Estimated by a model fitted to DFT

We ran ML-HSE06 on the V_O–Be_i complex in m-HfO2 (remark: shallow levels aren't counted) and found that its (2+/0) charge transition level above the VBM is 4.48 eV.